Machine-learning estimates, not calculations

According to ML-estimated r2SCAN+rVV10, a TaB₂(0001)/Ir₃Si(001) stack has a work of separation of 6.82 J/m². At the ML-estimated r2SCAN+rVV10 level, a TaSb₂(201̄)/NbP(001) stack shows a work of separation of 2.89 J/m². At the ML-estimated r2SCAN+rVV10 level, Pm-3m PrCd(110) on Pm-3m TiIr3(110) shows a work of separation of 4.36 J/m². At the ML-estimated r2SCAN+rVV10 level, an As(0001)/Sr₃V₂O₈(0001) stack (remark: this method failed a lab check: work of separation) shows a work of separation of 0.34 J/m².